A fitted model's guesses for known or invented materials (not first-principles results):

| formula | symmetry | functional | rms Fermi velocity [×10⁵ m/s] |
|---|---|---|---|
| Al6CoCuNi5Au3 | Amm2 | ML-r2SCAN | 4.83 |